Estimates, from a fitted model

# ML-estimated energy gap [electron volts]; ML-estimated characteristic Debye temperature [kelvins]; ML-estimated formation enthalpy [eV/atom]; ML-estimated melting point [kelvins]
Na3BAs2 = 1.9 222 -0.35 850
Ba2SrS3 = 3.9 259 -2.4 2200
Ca2InSb0.97As0.03O6 (P21/c) = 4.0 512 -2.5 2200
Li2TeBi4Se6 = 0.39 186 -0.54 1000
CuNb2Tl3S12 = 1.2 196 -0.56 920
Rb2PtBr6 = 1.8 124 -1.2 800
NiSb6C2Se10NO6 = 1.6 177 -0.52 740
K0.08Cs1.92Te5 = 0.9 121 -0.60 760
V1.5P0.5O5 = 2.2 460 -2.3 930
AlCr4AgS8 = 1.6 336 -0.9 1600
La3FeCuS7 = 1.3 272 -1.8 1600
Si0.42In0.58 = 0.59 236 0.06 660
K5Na2FeF10 = 4.3 356 -2.9 920
LiNiAsO4 (Pnma) = 4.3 516 -1.7 1500
C3H6Er4I6 = 2.3 180 -0.9 1000
BaAl2SiSe6 = 3.2 229 -1.2 1300
Ca0.19Sr0.81TiO3 = 3.3 545 -3.5 2100
Cl1.4F0.6 = 3.4 159 -0.40 180
YZnAsS = 1.6 310 -1.4 1700
Al2Ga2FeP5 = 0.9 432 -0.53 1400
BaCdO5Tm2 = 4.0 346 -3.2 2100
NaSc0.7Sb1.3O4 = 3.6 383 -2.2 1300
LaSb0.71Ga0.29Te = 0.35 221 -1.4 1700
HfTa2H6O10 = 4.4 374 -2.2 1000
Sr6TiO8 (I4/mmm) = 4.1 443 -3.2 2200
SrPd2Se4 = 0.9 205 -0.8 1100
Ga1.9Al0.1O3 = 5.1 565 -2.3 1900
ZrTeRu = 1.2 308 -0.8 1900
H9GaSbC3I3 = 2.9 147 -0.13 440
Pr2BeSe4 = 2.0 244 -1.8 1600
CaCNCl3 = 5.9 253 -1.3 630
Zn2GaAgS4 = 2.8 302 -0.8 1500